Formula	Functional	Remark	Hole barrier from the first layer into the second [eV]
interface of β-Al₀.₇₅In₀.₅Ga₀.₇₅O₃ with β-Ga₂O₃ on β-Al₀.₂₅Ga₁.₇₅O₃(−201)	an ML model of a dielectric-dependent hybrid+SOC	this method failed a lab check	0.32